K3Al2H9 (Imm2) by ML-r2SCAN+SOC -> conduction spin splitting 0.0 meV
Zr5In4 (I4/mmm) by ML-r²SCAN -> reflectance (650 nm) 52.8 %